Task: estimate the ML-r2SCAN+rVV10 result for Bi₅In₂Ni₃ in P2₁/m.
Answer: E_coh per atom 3.34 eV per atom

Q: What does ML-r²SCAN give for Ag₂Ga₈Ge in P-1?
A: The E_coh per atom is 2.84 eV per atom.

Q: What does ML-r²SCAN give for Cd₂S₃Zn in Imm2?
A: The E_coh per atom is 2.90 eV per atom.

Task: estimate the ML-r²SCAN result for Au₂Ca₃IrLa₃ in P-62m.
Answer: E_coh per atom 4.19 eV per atom

Q: What does ML-r²SCAN give for As₅La₂Li₉ in P6₃mc?
A: The E_coh per atom is 3.33 eV per atom.

Q: What does ML-r²SCAN give for AcMn2Ge2H in I4mm?
A: The E_coh per atom is 3.85 eV per atom.

Q: What does ML-r2SCAN+rVV10 give for LaS₆Sc₃ in P2₁/m?
A: The E_coh per atom is 5.82 eV per atom.

Task: estimate the ML-r2SCAN+rVV10 result for YClF8 in I-4m2.
Answer: E_coh per atom 3.32 eV per atom

Q: What does ML-r2SCAN+rVV10 give for H₁₂O₇SZr₁₁ in P2₁/m?
A: The E_coh per atom is 5.52 eV per atom.

Q: What does ML-r²SCAN give for MnPd₂Ta in P-1?
A: The E_coh per atom is 5.19 eV per atom.

Task: estimate the ML-r2SCAN+rVV10 result for F₆H₃₂NiO₁₂Sb₂₄ in P-1.
Answer: E_coh per atom 3.11 eV per atom

Task: estimate the ML-r²SCAN result for AsLiPd₆ in P4/mmm.
Answer: E_coh per atom 3.91 eV per atom